A fitted model's guesses for real and hypothetical materials (not simulated directly).

- Ca2AgAu4Al3 (P-4m2): ML-r²SCAN incompressibility 85 GPa